Q: What does ML-r2SCAN give for TaAg24P7Se32 [Cm]?
A: The formation energy from the elements is -0.2 eV per atom.